Surrogate-model predictions for real and hypothetical materials:

formula, space group, system, functional, remark, result
BaMgAlPN₄, "Pc, monoclinic", -, ML-r²SCAN, -, electronic dielectric permittivity ε_el (r2SCAN meta-GGA) 4.61
AgCuPbGeS₄, "I-4, tetragonal", temperature: 300, ML-r2SCAN+rVV10, -, "directionally averaged lattice thermal conductivity κ_l at 300 K for a monoisotopic composition (Peierls–Boltzmann equation, r2SCAN) 0.55 W/mK"
RaSnAsP, "I2₁2₁2₁, orthorhombic", -, ML-r2SCAN and r2SCAN+rVV10, -, static ε_r 16.9
TlAlP₄O₁₂, "C2/m, monoclinic", -, ML-HSE06, -, estimated E_gap 6.60 eV
La₃Mn₄InAs₄O₂₄, "P2₁, monoclinic", -, "ML-r2SCAN, quasi-harmonic to first order", -, average linear CTE at 300 K (r2SCAN) 4.5 ×10⁻⁶ K⁻¹
thallium (0001)–silicon carbide (110) (zinc blende type) interface, -, -, ML-r2SCAN+rVV10 with HSE06 band edges, -, n-SBH 0.57 eV
amorphous Y75Si25 oxynitride with 28% N, -, -, ML-r2SCAN+rVV10, a learned potential made the glass, Young's modulus E 112 GPa
BaMg₂N₂, "Pnma, orthorhombic", -, ML-r²SCAN, -, electronic dielectric constant 6.01
K₂MgZn₂Au, "Cmcm, orthorhombic", -, ML-r2SCAN+rVV10, -, formation energy from the elements -0.15 eV/atom
K3LuCl6, R-3, "(0001) surface, from the bulk band edges", ML-HSE06, -, valence band maximum below the vacuum level 7.45 eV
CaCu₇Ni₈O₁₆, "R-3m, rhombohedral", -, ML-r2SCAN+U, -, estimated E_gap 0.70 eV
CaMn₂SnO₆, "R3, rhombohedral", -, ML-r2SCAN+U and HSE06, -, electronic dielectric constant 5.88
lanthanum in cobalt at 600 K, -, -, ML-r²SCAN, -, free energy of grain boundary segregation -1.98 eV
amorphous Si70Sn30 oxynitride with 50% N, -, -, ML-r2SCAN with HSE06's shift, a learned potential made the glass; this method failed a lab check, estimated Tauc gap 3.50 eV
Sr₂Ni₃RhZn₄, "P-4m2, tetragonal", -, ML-r²SCAN, -, plasma frequency ω_p 3.60 eV
YPtSi₃(001) slab, "P2/m, monoclinic", -, ML-r²SCAN, -, work function 4.43 eV
MgAl3SiAs5, C2221, (100) surface, ML-r²SCAN, -, surface energy σ 0.81 J m-2
bilayer BiSbTe₃, -, -, ML-r2SCAN+rVV10, this method failed a lab check, interfacial work of separation 0.308 J m-2
Sc6RhCu2, Immm, -, ML-r²SCAN, -, formation energy from the elements -0.35 eV/atom
HgV₂O₆ (mercury(II) metavanadate), "Pbca, orthorhombic", -, "ML-r2SCAN, quasi-harmonic to first order", -, average linear CTE at 300 K (r2SCAN) 10.7 ×10⁻⁶ K⁻¹
Fe₂VZn(111) slab, "Fm-3m, cubic", -, ML-r²SCAN, -, work function 4.06 eV
Ra2Zn3GaSn4, P-4m2, -, ML-r²SCAN, -, bulk modulus 47.2 GPa
KAu₂NdB₂Te₆, "P-3, trigonal", -, ML-HSE06, without LO-TO splitting, top zone-centre optical mode 691 1/cm
TiOTe, "P2₁3, cubic", -, ML-r2SCAN+U, -, static ε_r 42.0